ML estimates for possibly hypothetical materials.

| Compound | Method | Remark | Energy of formation from the elements [eV/atom] |
|---|---|---|---|
| amorphous Si54Mo17Al16Te13 oxynitride with 46% N | ML-r²SCAN+rVV10 | a learned potential made the glass | -1.84 |
| amorphous Si55Co18Nb16Zr11 oxide | ML-r²SCAN+rVV10 | a learned potential made the glass | -2.86 |